Values estimated by a neural network for possibly hypothetical materials

formula  space group  functional  remark  result
orthorhombic CuNaSiS₃  No. 62  ML-r²SCAN  -  hole mass 1.87 m_e
L21 SnZrPd₂  -  ML-r²SCAN  -  bulk modulus 154 GPa
orthorhombic Pd₃PbO₆  No. 65  ML-r²SCAN  without LO-TO splitting  top optical phonon 644 cm⁻¹
monoclinic SnLu₂Ge₂  No. 12  ML-r²SCAN, quasi-harmonic to first order  -  mean linear thermal expansion at 300 K by r2SCAN 13.1 10⁻⁶/K